| Compound | Theory | Result |
|---|---|---|
| Fm-3m K2Pt (111)/P-3m1 CaMg2N2 (0001) heterojunction | ML-r2SCAN+rVV10 with HSE06 band edges | band offset VBM(K2Pt) − VBM(CaMg2N2) -0.6 eV |
| P63/mmc GaSe(0001) on Fm-3m BaTe(100) | ML-r2SCAN+rVV10 with HSE06 band edges | band offset VBM(GaSe) − VBM(BaTe) -0.8 eV |
| I4/m Ba2CaWO6 (001)/P63/mmc WS2 (0001) heterojunction | ML-r2SCAN+rVV10 with HSE06 band edges | band offset VBM(Ba2CaWO6) − VBM(WS2) -0.7 eV |
| Pnma SrHfO3 (001)/F-43m CaS (110) heterojunction | ML-r2SCAN+rVV10 with HSE06 band edges | band offset VBM(SrHfO3) − VBM(CaS) -1.2 eV |